These calculated values have been blurred a little, so none is exact

- wurtzite GaN (P63mc), Al on Ga's site next to interstitial N: approximate HSE06 association energy for Al_Ga(0) + N_i(+3) → Al_Ga–N_i(+3) 0.19 eV
- Hf0.5Zr0.5O2 in hafnia's polar orthorhombic form, with Hf and Zr in alternate (001) planes, F on O's site next to Si on Hf's site: approximate HSE06 (remark: some electrons of F_O–Si_Hf(-2) may be the host's own) ε(-1/-2) above the valence band maximum 5.22 eV
- ZnTe (F-43m), interstitial Ta diffusion, zinc-blende, charge +2, unpaired electrons: 3: approximate r2SCAN (remark: The search reached its limit of time before it had tried every likely hop, so a lower path is likelier than usual; If the spin changes on the way, to 1 unpaired electrons, the barrier in r2SCAN could be as low as 1.74 eV) diffusion barrier (in all three dimensions) 2.17 eV
- α-Al2O3, C on O's site next to C on O's site: approximate HSE06 (remark: a level of C_O–C_O may be missing) binding energy of the complex formed via C_O(0) + C_O(0) → C_O–C_O(0) 3.78 eV
- zinc-blende BAs, complex of C at an As site and a Si_As substitution: approximate HSE06 neutral binding energy -0.51 eV
- h-BN (P63/mmc), nearest-neighbor pair of a Si_B substitution and a silicon atom occupying a boron site: approximate HSE06 equilibrium binding energy at the valence band's top -0.74 eV
- InGaZnO4 (P2/m), V_O vacancy, an ordered alloy: approximate HSE06 ε(+2/0) − E_V 3.1 eV
- w-AlN, Zr_Al substitutional defect paired with an empty Al lattice site at nearest-neighbour distance: approximate HSE06 transition level above valence band (+1/0) 1.04 eV
- alpha-quartz SiO2, Ga substituting for Si paired with one Ga atom in place of a host Si atom at nearest-neighbour distance: approximate HSE06 thermodynamic -1/-2 level above the valence band 3.14 eV
- 4H-SiC, B on C's site next to P on C's site: approximate HSE06 transition level for +1/0 relative to the VBM -0.03 eV
- fluorite CaF2, one F atom in an interstitial position directly beside a single Ca vacancy: approximate HSE06 (remark: the host may rearrange around v_Ca–F_i(+1)) +1/0 charge-state transition energy above the VBM 0.91 eV
- hexagonal La2O3 (P-3m1), Ge_La-Si_La complex: approximate HSE06 (remark: some electrons of Ge_La–Si_La(-4) may be the host's own; Ge_La–Si_La(-4) may not be converged; the host may rearrange around Ge_La–Si_La(-4)) stabilization energy of the pair in Ge_La(-3) + Si_La(-1) → Ge_La–Si_La(-4) -0.66 eV
- zinc-blende GaP (F-43m), zinc replacing a gallium atom beside oxygen in place of one phosphorus atom: approximate HSE06 stabilization energy of the pair in O_P(-1) + Zn_Ga(-1) → O_P–Zn_Ga(-2) -0.16 eV
- diamond cubic Si (Fd-3m), carbon replacing a silicon atom paired with an extra, interstitial hydrogen atom: approximate HSE06 neutral complex dissociation energy 1.2 eV
- bixbyite Sc2O3, N on the O site beside a Mg atom occupying a Sc site: approximate HSE06 binding energy for Mg_Sc(-1) + N_O(0) → Mg_Sc–N_O(-1) 0.25 eV
- monoclinic ZrO2, Ge_Zr-Mg_Zr complex: approximate HSE06 (remark: the host may rearrange around Ge_Zr–Mg_Zr(0)) neutral binding energy 0.71 eV